Estimates for ideal, clean interfaces

AgGaTe2(101) (I-42d) grown on Ba4As2O(110) (I4/mmm) was studied in ML-r2SCAN+rVV10, where its work of separation equals 0.9 J/m².
Fm-3m Co(111) on Pn-3m Cu2O(110) was studied in ML-r2SCAN+rVV10 (remark: this method failed a lab check: work of separation), where its work of separation equals 2.3 J/m².
Co3O4(100) (Fd-3m) grown on SrTiO3(100) (Pm-3m) was studied in ML-r2SCAN+rVV10, where its work of separation equals 2.4 J/m².
VB2(10-11) (P6/mmm) grown on YGe3(010) (Cmcm) was studied in ML-r2SCAN+rVV10, where its work of separation equals 2.8 J/m².